an ML model of the study of adsorption in HSE06+D4 (starting from r²SCAN's structures) predicts that the (10-17) surface of SrLaZr8Cd4Ag5 (R-3m) has a CO adsorption energy (HSE06+D4) of -3.10 eV.
ML-r²SCAN+U gives Ta4(VO4)3 (P-1) a mh of 6.8 mₑ.
ML-PBEsol gives SrV₃P₄ (Fmmm) a bulk modulus B0 of 105 GPa.
ML-r²SCAN+rVV10 gives Rb3Tl6V3Se8S4 (P4/mmm) an electron effective mass of 3.4 mₑ.